{"compound": "ScCdZnMgCsTe5", "space_group": "No. 6", "method": "ML-DFT-r2SCAN", "incompressibility [GPa]": 27.6}
{"compound": "Hf(0001) (P6_3/mmc)/ScNbO4(010) (P2/c) interface", "method": "ML-r2SCAN+rVV10 with HSE06 band edges", "remark": "this method failed a lab check", "Schottky barrier height for electrons [eV]": 0.69}
{"compound": "TmPt3", "space_group": "P63/mmc", "method": "ML-DFT-r2SCAN", "incompressibility [GPa]": 196}
{"compound": "(010) Ni4HgS5 surface", "space_group": "No. 58", "method": "ML-r2SCAN+U", "ionisation energy [eV]": 5.49}